Estimated by a model fitted to DFT

ML-r2SCAN predicts that Zr migration by the interstitial mechanism in GaN in P63mc (wurtzite, charge +2) has an energy barrier for diffusion (excluding formation) of 1.8 eV.

ML-HSE06 gives hafnium replacing a boron atom paired with a Co_i interstitial in BN in F-43m (remark: shallow levels aren't counted) an energy of the +3/+2 transition above the valence band top of 1.09 eV.

ML-r2SCAN gives diffusing Ge interstitials carrying total charge +4 in LiTaO3 (rhombohedral) a migration barrier of 2.6 eV.

ML-HSE06 predicts that the first-neighbour pair formed by an extra K atom between lattice sites and a single Sn atom replacing Al in wurtzite AlN (remark: shallow levels aren't counted) has a -1/-2 ionization level above the VBM of 5.49 eV.

estimated HSE06 gives the Cu_Zn substitutional defect immediately neighbouring the Ta_Zn substitutional defect in wurtzite ZnO a stabilization energy of the pair in Cu_Zn(0) + Ta_Zn(+1) + e⁻ → Cu_Zn–Ta_Zn(0) of 0.63 eV.

ML-estimated r2SCAN predicts that the Na_N-V_N pair in ZrN (rock-salt) has a diffusion barrier of 3.49 eV.

surrogate HSE06 predicts that the Nb_La-Ta_La pair in hexagonal La2O3 (remark: shallow levels aren't counted) has a thermodynamic +2/+1 level above the valence band of 4.32 eV.

estimated HSE06 predicts that the first-neighbour pair formed by B on the Hf sublattice and Mn on the Hf sublattice in Hf0.5Zr0.5O2 in hafnia's polar orthorhombic form, with Hf and Zr in alternate (001) planes has a complex binding energy for total charge +1 of 0.73 eV.

surrogate HSE06 gives a complex of Si on the Zr site and a H atom at an interstitial site in monoclinic ZrO2 a complex binding energy with E_F at mid-gap of 0.7 eV.

surrogate HSE06 predicts that the Ba_Hf-Mn_i complex in baddeleyite-type HfO2 has a pair binding energy for a Fermi level at the conduction band's bottom of -0.11 eV.

ML-predicted HSE06 predicts that the In_Ge-V_Ge pair in alpha-quartz GeO2 in P3121 (remark: shallow levels aren't counted) has a -2/-3 charge-state transition energy above the VBM of 4.54 eV.

ML-predicted HSE06 predicts that the C_O-Y_Sn pair in litharge-type SnO has an energy lowering upon pairing, C_O(0) + Y_Sn(+1) + h⁺ → C_O–Y_Sn(+2) of 0.13 eV.

ML-estimated r2SCAN gives Mo in interstitial configuration carrying total charge +2 in InP (zinc-blende) a migration barrier of 1.25 eV.

ML-predicted r2SCAN gives Co migration by the interstitial mechanism in Sc2O3 in Ia-3 (bixbyite, charge +2) a rate-limiting migration barrier of 1.37 eV.

ML-HSE06 predicts that Hf on Mo's site next to Nb on Mo's site in bulk 2H-MoS2 has a binding energy at E_F = mid-gap of -0.61 eV.

estimated HSE06 gives N on O's site next to interstitial K in bixbyite In2O3 (remark: shallow levels aren't counted) a +1/0 charge-state transition energy above the VBM of 1.45 eV.